Estimated by a model fitted to DFT

We ran surrogate HSE06 on the Ag_Si-Li_i complex in sinoite (Si2N2O) and found that its binding energy (positive if they attract) (between neutral defects) is 6.07 eV.